Learned estimates of DFT results for known or invented materials

Crystal & Space group & System & Method & Remark & Result \\
\hline
Co2 La1 Si1(001) surface & Cm & - & ML-r2SCAN meta-GGA & - & work function 2.3 eV \\
junction between In0.5625Al0.4375As0.5625P0.4375 and In0.25Ga0.75As0.75Sb0.25 (substrate: ZnTe(001)) & - & - & ML-HSE06 + spin-orbit coupling & this method failed a lab check & electron barrier from the first layer into the second -0.5 eV \\
AgMg (110) bonded to ZrO2 (101) (tetragonal zirconia structure) & - & - & ML-r²SCAN+rVV10 & this method failed a lab check & work of separation 1.0 J/m² \\
K0.5Na0.5TaO3/Sr0.5Pb0.5ZrO3 on SrTiO3(001) & - & - & an ML model of a dielectric-dependent hybrid + spin-orbit coupling & this method failed a lab check & hole barrier from the first layer into the second -1.3 eV \\
Ga3 La5 Mg1(0001) surface & P63/mcm & - & ML-RPBE & - & adsorption energy of Cl by RPBE -2.8 eV \\
Ba6 Na1 S5 & P21/m & - & ML-r²SCAN+rVV10 & - & shear modulus 18 GPa \\
junction between PbHfO3 and KSb0.25Ta0.75O3 (substrate: SrZr0.5Ti0.5O3(001)) & - & - & an ML model of a dielectric-dependent hybrid + spin-orbit coupling & this method failed a lab check & hole barrier from the first layer into the second 1.1 eV \\
O8 Pu2 Sn1 Ti1 & P-1 & aluminum incorporated on the titanium sublattice & ML-DD-RSH-CAM & further charges may be stable & transition level above valence band (0/-1) 1.6 eV \\